formula, theory, remark, electron Schottky barrier [eV]
"Pm-3m LaMg(110) on F-43m AlP(110), fit 3", ML-r2SCAN+rVV10 with HSE06 band edges, this method failed a lab check, 0.44
P6/mmm ThIr5(0001) on I4/mcm TlInTe2(100), ML-r2SCAN+rVV10 with HSE06 band edges, this method failed a lab check, 0.25
face-centered cubic Al(110)/cubic Li2S(111), ML-r2SCAN+rVV10 with HSE06 band edges, this method failed a lab check, 1.68
"3C-Ag(110)/cubic RbCl(100), coincidence cell 2", ML-r2SCAN+rVV10 with HSE06 band edges, this method failed a lab check, 2.22
P63/mmc Ti3Al(0001) on Pna21 BiInO3(100), ML-r2SCAN+rVV10 with HSE06 band edges, this method failed a lab check, 1.49
orthorhombic Pt3Ge2(001)/cubic BaF2(110), ML-r2SCAN+rVV10 with HSE06 band edges, this method failed a lab check, 3.56
tetragonal MoSi2(001)/orthorhombic MoO3(100), ML-r2SCAN+rVV10 with HSE06 band edges, this method failed a lab check, 0.25
hexagonal PtSn(10-11)/tetragonal AgGaSe2(101), ML-r2SCAN+rVV10 with HSE06 band edges, this method failed a lab check, 0.50
GdFeO3-type SrRuO3(100)/tetragonal Pb2ZrTiO6(110) [perovskite (100)], ML-r2SCAN+rVV10 with HSE06 band edges, this method failed a lab check, 1.48
tetragonal TaRu(101)/monoclinic V2O5(001), ML-r2SCAN+rVV10 with HSE06 band edges, this method failed a lab check, 0.27
P4132 Ta3Al2C(100) on P63mc ZnS(0001)A, ML-r2SCAN+rVV10 with HSE06 band edges, this method failed a lab check, 1.39
tetragonal NbAs(001)/orthorhombic YF3(010), ML-r2SCAN+rVV10 with HSE06 band edges, this method failed a lab check, 3.02
C49 HfGe2(010)/cubic BaZrO3(100), ML-r2SCAN+rVV10 with HSE06 band edges, this method failed a lab check, 0.84
full-Heusler Co2FeAl(100)/cubic SrO(100), ML-r2SCAN+rVV10 with HSE06 band edges, this method failed a lab check, 1.33
"B1 NdSb(100)/trigonal CaMg2As2(0001), coincidence cell 3", ML-r2SCAN+rVV10 with HSE06 band edges, this method failed a lab check; 4f levels left out, 1.31
orthorhombic Ru4Si3(001)/tetragonal Ca4As2O(001), ML-r2SCAN+rVV10 with HSE06 band edges, this method failed a lab check, 0.74
hexagonal NbN(10-10)/hexagonal ZnO(11-20), ML-r2SCAN+rVV10 with HSE06 band edges, this method failed a lab check, 0.27
CuAu-I-type MnPt(110)/hexagonal CdSe(10-10), ML-r2SCAN+rVV10 with HSE06 band edges, this method failed a lab check, 0.05
inverse perovskite Ti3AlN(100)/cubic ZnTe(100), ML-r2SCAN+rVV10 with HSE06 band edges, this method failed a lab check, 1.05
cubic SrTl(111)/orthorhombic Sb2S3(100), ML-r2SCAN+rVV10 with HSE06 band edges, this method failed a lab check, 0.37
cubic Co2MnSi(110)/tetragonal BaHI(001), ML-r2SCAN+rVV10 with HSE06 band edges, this method failed a lab check, 1.42
cubic TiN(100)/tetragonal K2PtCl4(100), ML-r2SCAN+rVV10 with HSE06 band edges, this method failed a lab check, 0.64
Fm-3m ThN(100) on Pnnm PtO2(110), ML-r2SCAN+rVV10 with HSE06 band edges, this method failed a lab check, 1.00
orthorhombic ScGe(010)/cubic Ge(110), ML-r2SCAN+rVV10 with HSE06 band edges, this method failed a lab check, 0.86